## rhombohedral Li3SmAl4Cd3SF22 (R32)
ML-r2SCAN+rVV10 results
CBM effective mass: 0.67 m0